# ML estimates for real and hypothetical materials (not simulated directly)

Calculations on tetragonal In(101) on an orthorhombic Ti₂Se(010) substrate with ML-r²SCAN+rVV10 (remark: this method failed a lab check) yield an interfacial work of separation of 1.92 J/m^2.

Calculations on Fd-3m NdMg2(100) on R-3m CuRhO2(01-12) with ML-r²SCAN+rVV10 (remark: this method failed a lab check) yield an interfacial work of separation of 3.00 J/m^2.

Calculations on tetragonal Sr₃SiO₅(100) on a tetragonal Sr₃Ti₂O₇(001) substrate with ML-r²SCAN+rVV10 (remark: this method failed a lab check) yield an interfacial work of separation of 0.99 J/m^2.

Calculations on cubic NdSe(100) on an orthorhombic AlGaN₂(100) [wurtzite (11-20)] substrate with ML-r²SCAN+rVV10 (remark: this method failed a lab check) yield an interfacial work of separation of 1.42 J/m^2.

With ML-r²SCAN+rVV10, we obtain for cubic KZnF₃(110) on a tetragonal MnF₂(100) substrate (remark: this method failed a lab check) an interfacial work of separation of 1.07 J/m^2.

Calculations on hexagonal PtSb(101̄1) on a tetragonal BaTiO₃(100) substrate with ML-r²SCAN+rVV10 (remark: this method failed a lab check) yield an interfacial work of separation of 1.09 J/m^2.

Calculations on cubic BN(100) on a monoclinic MoO₂(101̄) substrate with ML-r²SCAN+rVV10 (remark: this method failed a lab check) yield an interfacial work of separation of 3.36 J/m^2.

With ML-r²SCAN+rVV10, we obtain for tetragonal TaO₂(100) on a tetragonal Ba₂OTe(001) substrate (remark: this method failed a lab check) an interfacial work of separation of 0.50 J/m^2.

Calculations on monoclinic La₂Si₂O₇(100) on a rhombohedral InF₃(011̄2) substrate with ML-r²SCAN+rVV10 (remark: this method failed a lab check) yield an interfacial work of separation of 1.09 J/m^2.

With ML-r²SCAN+rVV10, we obtain for R-3m LiPb(11-20) on P-3m1 Pr2O3(0001) (remark: this method failed a lab check) an interfacial work of separation of 0.81 J/m^2.

Calculations on cubic PbSe(100) on a cubic Si(111) substrate with ML-r²SCAN+rVV10 (remark: this method failed a lab check) yield an interfacial work of separation of 1.46 J/m^2.

Calculations on cubic ZnSe(110) on a rhombohedral Ba₃P₂O₈(0001) substrate with ML-r²SCAN+rVV10 (remark: this method failed a lab check) yield an interfacial work of separation of 0.23 J/m^2.

With ML-r²SCAN+rVV10, we obtain for orthorhombic YF₃(010) on a rhombohedral Sb₂TeSe₂(0001) substrate (remark: this method failed a lab check) an interfacial work of separation of 0.25 J/m^2.

Calculations on hexagonal Zr(0001) on a monoclinic Nb₂O₅(100) substrate with ML-r²SCAN+rVV10 (remark: this method failed a lab check) yield an interfacial work of separation of 4.30 J/m^2.

Calculations on cubic Nb₃Ge(100) on a cubic Th(100) substrate with ML-r²SCAN+rVV10 (remark: this method failed a lab check) yield an interfacial work of separation of 3.08 J/m^2.

With ML-r²SCAN+rVV10, we obtain for cubic BaS(100) on a cubic RbBr(110) substrate (remark: this method failed a lab check) an interfacial work of separation of 0.35 J/m^2.